BaY2Co2ThO8 (P4/mmm, No. 123), (102) surface plane by ML-r²SCAN => ionization potential 3.89 eV
SrBi3O4SeI (C2/m, No. 12), (100) surface plane by ML-r²SCAN => ionization potential 5.71 eV
FeScSe3 (C2/m, No. 12), (100) surface plane by ML-r2SCAN+rVV10 => ionization potential 5.86 eV
K2Fe(CO3)2 (C2/m, No. 12), (10-1) surface plane by ML-r2SCAN+U => ionization potential 3.85 eV
BiReO5 (P-1, No. 2), (010) surface plane by ML-r²SCAN => ionization potential 7.71 eV
KAgTe (R-3), (10-11) surface by ML-r2SCAN+rVV10 => ionization potential 3.82 eV
NaBeP (F-43m, No. 216), (110) surface plane by ML-r2SCAN+rVV10 => ionization potential 3.66 eV
ferric chloride (R-3m, No. 166), (01-18) surface plane by ML-r²SCAN => ionization potential 7.74 eV